Values estimated by a neural network for possibly hypothetical materials (not calculations):

When a (101)-oriented orthorhombic NiW₂B surface (Cmcm) is calculated with ML-PBEsol, the surface energy is 3.2 J/m2. We ran ML-r²SCAN+rVV10 with HSE06 band edges on monolayer Bi2Te3 on Td-MoTe2 (remark: this method failed a lab check) and found that its electron barrier is -0.2 eV.